Surrogate-model predictions

crystal  case  theory  binding energy of the neutral pair [eV]
silicon  Se substituting for Si directly beside an interstitial H atom  ML-HSE06  1.68